Crystal & Symmetry & Case & Theory & *OH adsorption energy ΔE from RPBE [eV] \\
\hline
GaTe$_{2}$Zr$_{6}$ & P$\bar{6}$2m & (21$\bar{3}$0) slab & ML-RPBE & -2.24 \\